Estimates for ideal, clean interfaces

When R-3m Pt3Te4(0001) on P63mc CdS(10-10) is calculated with surrogate r2SCAN+rVV10 (remark: this method failed a lab check: work of separation), the interface separation energy is 0.46 J/m^2.
We ran surrogate r2SCAN+rVV10 on BeF₂(101̄1) deposited on cubic ZnS(110) and found that its interface separation energy is 0.43 J/m^2.
When Pnma NiGe(101) on C2/m TiO(201) is calculated with surrogate r2SCAN+rVV10, the interface separation energy is 2.43 J/m^2.
We ran surrogate r2SCAN+rVV10 on Cu₂SnTe₃(010) deposited on Nb₂GaC(0001) and found that its interface separation energy is 2.54 J/m^2.
When TiSi₂(010) (Fddd) deposited on ScN(100) is calculated with surrogate r2SCAN+rVV10 (remark: this method failed a lab check: work of separation), the interface separation energy is 1.16 J/m^2.
We ran surrogate r2SCAN+rVV10 on Im-3m K(100) on Pnma TlAgTe(100) (remark: this method failed a lab check: work of separation) and found that its interface separation energy is 0.79 J/m^2.
When Pm-3m VTc(111) on P4/nmm ZrS(001) is calculated with surrogate r2SCAN+rVV10, the interface separation energy is 2.78 J/m^2.
When Co(0001) deposited on ReB₂(101̄0) is calculated with surrogate r2SCAN+rVV10 (remark: this method has passed no lab check, and failed one on pairs that react), the work of interfacial separation per unit area is 4.6 J/m^2.